Li₂ZnNpS₄ (P2/m) / ML-DFT-r2SCAN / effective hole mass along the crystallographic c axis 2.07 m_e
SrCoIO₆ (P312) / ML-DFT-HSE06 / electronic polarizability volume 13.5 Å³ per formula unit